Machine-learning estimates for real and hypothetical materials (not calculations)

[ML-r2SCAN with HSE06's shift] a-Bi2O3-B2O3-SiO2 (molar ratio 48.3:18.3:33.3) (remark: a learned potential made the glass; this method failed a lab check): estimated Tauc gap = 3.8 eV
[ML-r2SCAN with HSE06's shift] a-PbO-SrO-Nb2O5 (molar ratio 57.1:33:9.9) (remark: a learned potential made the glass; this method failed a lab check): estimated Tauc gap = 3.0 eV
[ML-r2SCAN with HSE06's shift] a-Si0.59Ca0.24Al0.17O1.24N0.29 (remark: a learned potential made the glass; this method failed a lab check): estimated Tauc gap = 5.7 eV
[ML-r2SCAN with HSE06's shift] a-ZrO2-Ta2O5-SiO2-La2O3 (molar ratio 38.5:17.3:33.3:10.9) (remark: a learned potential made the glass; this method failed a lab check): estimated Tauc gap = 5.1 eV
[ML-r2SCAN with HSE06's shift] a-Al2O3-TiO2 (molar ratio 46:54) (remark: a learned potential made the glass; this method failed a lab check): estimated Tauc gap = 4.3 eV
[ML-r2SCAN with HSE06's shift] a-Sn89Se9B2 (remark: a learned potential made the glass; this method failed a lab check): estimated Tauc gap = 0.3 eV
[ML-r2SCAN with HSE06's shift] a-Hf0.59Ta0.37Zr0.04O1.99N0.13 (remark: a learned potential made the glass; this method failed a lab check): estimated Tauc gap = 4.3 eV
[ML-r2SCAN with HSE06's shift] a-As58Se33Sb9 (remark: a learned potential made the glass; this method failed a lab check): estimated Tauc gap = 1.0 eV